ML-r2SCAN gives tetragonal Zr₂NiPdCu₂Al₂ in P-4m2, no. 115 a rms Fermi velocity of 4.40 ×10⁵ m/s.